monoclinic Al1 Ca5 Ta3 (space group C2, no. 5), (100) face | ML-PBEsol | work function φ: 2.75 eV